Estimated by a model fitted to DFT

Er2O2Se(01-11) (P-3m1)/Si(110) (Fd-3m) was studied in surrogate r²SCAN+rVV10, where its work of separation equals 1.31 J/m².
Within surrogate r²SCAN+rVV10, Ca2SnO4(101) (Pbam)/Li2AgSb(110) (F-43m) is found to have a work of separation of 1.2 J/m².
Within surrogate r²SCAN+rVV10, Fe(100) (Im-3m)/Ni3S2(01-12) (R32) is found to have a work of separation of 3.39 J/m².
Within surrogate r²SCAN+rVV10, Bi2Te2Se(0001) (R-3m)/LaAlO3(110) (Pm-3m) is found to have a work of separation of 0.36 J/m².
Within surrogate r²SCAN+rVV10, R-3c LaCuO3(01-12) on R-3m CdCN2(11-20) (remark: this method failed a lab check: work of separation) is found to have a work of separation of 1.17 J/m².
Mg(10-11) (P6_3/mmc)/BeTe(110) (F-43m) was studied in surrogate r²SCAN+rVV10 (remark: this method failed a lab check: work of separation), where its work of separation equals 0.69 J/m².
Within surrogate r²SCAN+rVV10, Al(110) (Fm-3m)/YGa2(11-20) (P6/mmm) is found to have a work of separation of 1.84 J/m².
YB12(110) (Fm-3m)/HfSe3(001) (P2_1/m) was studied in surrogate r²SCAN+rVV10 (remark: this method failed a lab check: work of separation), where its work of separation equals 1.32 J/m².
YCu5(10-10) (P6/mmm)/MoP(10-10) (P-6m2) was studied in surrogate r²SCAN+rVV10, where its work of separation equals 3.34 J/m².
Hf(0001) (P6_3/mmc)/ScRh3(111) (Pm-3m) was studied in surrogate r²SCAN+rVV10, where its work of separation equals 5.12 J/m².
ZrW2(111) (Fd-3m)/Sr2Si(100) (Pnma) was studied in surrogate r²SCAN+rVV10 (remark: this method failed a lab check: work of separation), where its work of separation equals 2.05 J/m².
Within surrogate r²SCAN+rVV10, ZrSi2(001) (Cmcm)/LaN(100) (Fm-3m) (remark: this method failed a lab check: work of separation) is found to have a work of separation of 1.61 J/m².
Within surrogate r²SCAN+rVV10, TiAl3(112) (I4/mmm)/V2C(110) (Pbcn) is found to have a work of separation of 3.74 J/m².
Within surrogate r²SCAN+rVV10, C2/m Ni3Sn4(001) on P63/mmc La(0001) is found to have a work of separation of 2.49 J/m².
Within surrogate r²SCAN+rVV10, NbB2(10-11) (P6/mmm)/HfO2(110) (Fm-3m) (remark: this method failed a lab check: work of separation) is found to have a work of separation of 1.55 J/m².
WSi2(001) (I4/mmm)/Ni(110) (Fm-3m) was studied in surrogate r²SCAN+rVV10, where its work of separation equals 4.49 J/m².